Ir₃Ta/amorphous HfSiO₄ by ML-r2SCAN meta-GGA (remark: a learned potential made the glass; this method failed a lab check) -> effective work function 4.73 eV
C₁₄H₁₁ClN₄O₂S (10-1) surface (space group P-1, triclinic) by ML-r2SCAN+rVV10 -> ionization energy 5.43 eV
CoMnO3 (space group Pm-3m), neutral O vacancy, O-rich by ML-r2SCAN meta-GGA -> formation energy 2.76 eV
non-crystalline Zn₀.₆₂Si₀.₂₆W₀.₁₂O₁.₅ by ML-r2SCAN+rVV10 (remark: a learned potential made the glass) -> formation energy -2.15 eV/atom
Na(110) on Y2SiO5(001) (X2 oxyorthosilicate structure) by ML-r2SCAN+rVV10 (remark: this method failed a lab check) -> work of separation 0.71 J/m²
Ca₃Pa₂V₆O₁₆ (space group P2₁, monoclinic) by ML-HSE06 hybrid DFT -> predicted band gap 1.34 eV
non-crystalline As₂₆Ge₂₈Se₂₃Si₂₃ by ML-r2SCAN+D3 (remark: a learned potential made the glass) -> formation energy -0.06 eV/atom
Re(0001)/NaF(001) (rock salt type) interface by ML-r2SCAN+rVV10 with HSE06 band edges -> electron barrier 4.17 eV
face-centered cubic Rh, Sc in dilute solid solution by ML-r2SCAN meta-GGA -> heat of solution from its element -2.36 eV
amorphous W45Se23Sb32 by ML-r2SCAN+rVV10 (remark: a learned potential made the glass) -> formation energy 0.13 eV/atom
hexagonal MoTe₂(0001) on a MgTa₂O₆(101) substrate by ML-r2SCAN+rVV10 with HSE06 band edges -> valence offset (film less substrate) 2.64 eV
Ir(111) on ZnTe(100), fit 2 by ML-r2SCAN+rVV10 (remark: this method failed a lab check) -> work of separation 2.06 J/m²
Li2MgSiO4 (space group I-42m) by ML-r2SCANh -> static dielectric constant 6.03
AgNbO3/K0.5Ag0.5Nb0.75Sb0.25O3 on SrSn0.25Ti0.75O3(001) by an ML model of a dielectric-dependent hybrid + SOC (remark: this method failed a lab check) -> hole barrier from the first layer into the second 0.63 eV
Rb₂Y₃P₃S₁₃ (space group Fdd2, orthorhombic) by ML-r2SCAN+rVV10 -> mean electron effective mass 2.55 m_e
ML ZrS₂ in contact with Co(0001) by ML-r2SCAN+rVV10 -> unrelaxed work of separation 1.44 J/m²
SrScSbAu (space group R3m, rhombohedral) by ML-r2SCAN meta-GGA -> bulk modulus 55 GPa
La0.5Y0.5Sc0.25In0.75O3/SrSnO3 on Ca0.5Pb0.5HfO3(001) by an ML model of a dielectric-dependent hybrid + SOC (remark: this method failed a lab check) -> hole barrier from the first layer into the second 0.80 eV
Ga5Ge2P (space group Cm) by ML-r2SCAN meta-GGA -> predicted band gap 0.00 eV
KBaRh3PtPb4 (space group P1) by ML-r2SCAN+rVV10 -> formation energy -0.34 eV/atom
TiAl₃(101) contact on InP(111)B by ML-r2SCAN+rVV10 with HSE06 band edges (remark: this method failed a lab check) -> electron barrier 0.54 eV
amorphous Si44Ge15Se22S19 by ML-HSE06 hybrid DFT (remark: a learned potential made the glass) -> predicted gap without tail states 2.11 eV
AlOs on amorphous HfO2 by ML-r2SCAN meta-GGA (remark: a learned potential made the glass; this method failed a lab check) -> effective work function 3.75 eV
Ca₂HfGeO₆ (110) surface (space group P4/mmm, tetragonal), from the bulk band edges by ML-r2SCAN meta-GGA -> ionization energy 6.51 eV